Ba$_2$Pt$_3$Ge (space group R$\bar{3}$m) was studied in ML-r2SCAN, where its formation energy equals -0.72 eV/atom. Within ML-r2SCAN, TaNi5Zn2 (space group I4/mmm) is found to have a plasma frequency of 3.15 eV. Within ML-r2SCAN+U, Fr$_2$Fe$_2$ZrW$_6$O$_{24}$ (space group P$\bar{1}$) is found to have a shear modulus of 19.1 GPa. the SiO$_2$(100) [I$\bar{4}$2d]/CsO(011) [Immm] heterojunction was studied in ML-r2SCAN+rVV10 with HSE06 band edges, where its valence offset (film less substrate) equals -5.41 eV. Within ML-HSE06 with spin–orbit coupling, the Ga$_{0.25}$Al$_{0.75}$Sb/In$_{0.375}$Al$_{0.625}$As$_{0.375}$Sb$_{0.625}$ interface, strained to InAs (001) (remark: this method failed a lab check) is found to have an electron barrier from the first layer into the second of -0.26 eV. Within ML-r2SCAN+rVV10, the (010) surface of C2H2BF3IN (space group P21/c) is found to have a surface energy of 0.14 J/m2. non-crystalline Ga$_{0.46}$Ca$_{0.09}$Te$_{0.45}$ was studied in ML-r2SCAN (remark: a learned potential made the glass), where its static dielectric constant equals 16.4. Within ML-r2SCAN+rVV10, monolayer Bi2Te3 on Pd(100) is found to have a unrelaxed work of separation of 2.42 J/m². Sc4RuAl3 (space group P4/mmm) was studied in ML-r2SCAN, where its estimated band gap equals 0.00 eV. YPbF$_7$ (space group P2$_1$) was studied in ML-r2SCAN, where its static dielectric constant equals 8.0. V$_\text{Zn}$ migration in Cu$_6$ZnGe (space group Pmm2) (path: the easiest) was studied in ML-r2SCAN on a learned potential's paths, where its migration barrier equals 0.81 eV. A pair of O_Te and Te_O antisite defects in TeO (space group P1) (charge: 0) was studied in ML-r2SCAN+rVV10, where its energy to exchange two nearby atoms equals 2.89 eV.